Estimates only: a machine-learned model predicted what each named method would give, and no value below is a calculation or measurement. Some random noise has been added.

Note that the ML-estimated HSE06 pair binding energy (energy released on pairing) for neutral pair from neutral constituents for the sulfur-copper pair (S_O–Cuᵢ) in α-quartz germanium dioxide is -0.3 eV.
In the case of a vacancy–Au defect pair (V_O–Au_i) in m-hafnium(IV) oxide, the Eb (energy released on pairing) for neutral pair from neutral constituents from ML-estimated HSE06 is 5.6 eV.
With exchange and correlation described by ML-estimated HSE06, the association energy (energy released on pairing) for neutral pair from neutral constituents for a titanium interstitial adjacent to bismuth substituting for oxygen in m-HfO₂ is about 2.53 eV.
In the ML-estimated HSE06 description of C replacing As adjacent to Si replacing As in zinc-blende AlAs, the binding energy (positive if they attract) (between neutral defects) is -0.2 eV.
For the nearest-neighbour pair of an extra Zn atom on the monolayer and one As atom in place of a host S atom in 1L-WS2, the binding energy (energy released when two neutral defects form a neutral pair) at the ML-estimated HSE06 level of theory is 2.2 eV.
We consider the Co(Zn)–F(Te) pair in ZnTe (zinc telluride), for which the ML-estimated HSE06 complex binding energy (neutral defects, energy cost of separating the pair) is 0.4 eV.
What does ML-estimated HSE06 give for the association energy (isolated defects minus complex) for neutral defects of a defect pair of an O-site vacancy and an interstitial Ni atom in corundum (alumina)? 4.65 eV.
The ML-estimated HSE06 prediction for the association energy (isolated defects minus complex) for neutral pair from neutral constituents of a pair made of interstitial vanadium and titanium-site cobalt in rutile (titanium dioxide) is 3.4 eV.
For a complex of a sulfur monovacancy and molybdenum replacing zinc (V_S–Mo_Zn) in zinc-blende ZnS, the E_bind (neutral pair from neutral constituents, energy cost of separating the pair) expected from ML-estimated HSE06 is about 1.4 eV.
What does ML-estimated HSE06 give for the pairing energy (positive = bound) for neutral defects of an interstitial Cr atom paired with a substitutional In impurity at the Zr site (Cr_i–In_Zr) in monoclinic zirconia? about 4.8 eV.
The table lists the ML-estimated HSE06 E_b (neutral defects, energy cost of separating the pair) for interstitial Al next to interstitial N in CaF2 (Fm-3m) as about 6.3 eV.
The table lists the ML-estimated HSE06 binding energy (positive if they attract) (between neutral defects) for the manganese–gold complex (MnZn–AuZn) in zinc-blende ZnS (F-43m) as about 3.07 eV.
Our ML-estimated HSE06 estimate of the binding energy (positive if they attract) (between neutral defects) for an Al–Nb defect pair (Al(Mo)–Nb(i)) in molybdenite (moly disulfide) (P63/mmc, #194) is 1.9 eV.
ML-estimated HSE06 puts the association energy (neutral pair from neutral constituents, positive if bound) for the Nb_Al–Ta_i complex in rhombohedral lanthanum aluminate at 1.5 eV.
